Machine-learning estimates for materials that may not exist.

With ML-r2SCAN+rVV10, we obtain for Ti2BiTe6Au5 (#14) a hole effective mass mh* of 0.99 m0.
With ML-HSE06 + SOC, we obtain for In0.375Ga0.625As0.625P0.375/Ge on GaAs(001) (remark: this method failed a lab check) a conduction band offset of Ge with respect to In0.375Ga0.625As0.625P0.375 of 0.09 eV.
Calculations on In0.9375Al0.0625As0.75Sb0.25/Zn0.0625Cd0.9375Te on CdTe(110) with ML-HSE06 + SOC (remark: this method failed a lab check) yield a conduction band offset of Zn0.0625Cd0.9375Te with respect to In0.9375Al0.0625As0.75Sb0.25 of 1.21 eV.
With ML-r2SCAN+rVV10, we obtain for a-Ge0.25Sb0.21Se0.54 (remark: a learned potential made the glass) a mass per unit volume of 4.93 g/cc.
Calculations on ZrPd3 on AlSb(001) with ML-r2SCAN meta-GGA yield a specific interfacial energy of 0.63 J/m².
With ML-r2SCAN meta-GGA, we obtain for amorphous Mg59Zr41 oxide (remark: a learned potential made the glass) a static dielectric constant of 16.8.
With ML-r2SCAN+rVV10, we obtain for a-La0.61B0.2Zr0.19O1.595 (remark: a learned potential made the glass) a formation energy relative to the pure elements of -3.56 eV per atom.
Calculations on CuHg7Ru16Se16S8 (P1) with ML-r2SCAN+rVV10 yield a shear modulus of 32.3 GPa.